Estimated by a model fitted to DFT

formula	symmetry	case	theory	result
α-gallium nitride	-	Na–F complex (NaGa–FN)	surrogate DFT-HSE06	binding energy (positive if they attract) (F_N(+2) + Na_Ga(-2) → F_N–Na_Ga(0)) 2.99 eV
m-hafnia	-	W–C complex (WHf–CO)	ML-estimated DFT-HSE06	binding energy (positive if they attract) (C_O(+3) + W_Hf(+1) → C_O–W_Hf(+4)) 0.51 eV
c-silicon	-	Ni–Be complex (Niᵢ–Beᵢ)	ML-DFT-HSE06	binding energy (positive if they attract) (Be_i(0) + Ni_i(0) → Be_i–Ni_i(0)) 0.41 eV
4H-silicon carbide	-	Sb–Ga complex (SbSi–GaSi)	surrogate DFT-HSE06	binding energy (positive if they attract) (Fermi level at mid-gap) 0.42 eV
corundum (aluminum oxide)	-	Fe–Cl complex (FeAl–ClO)	ML-DFT-HSE06	binding energy (positive if they attract) (Cl_O(+1) + Fe_Al(-2) → Cl_O–Fe_Al(-1)) 1.75 eV
alpha-quartz SiO2	P3221	C on O's site next to interstitial Fe	surrogate DFT-HSE06	binding energy (positive if they attract) (C_O(0) + Fe_i(0) → C_O–Fe_i(0)) 2.74 eV
zinc-blende GaAs	F-43m	B on Ga's site next to Y on Ga's site	ML-DFT-HSE06	binding energy (positive if they attract) (B_Ga(0) + Y_Ga(0) → B_Ga–Y_Ga(0)) 0.18 eV
β-gallium(III) oxide	#12	Mo–K complex (MoGa–KGa)	ML-estimated DFT-HSE06	binding energy (positive if they attract) (Fermi level at the conduction band's bottom) 0.11 eV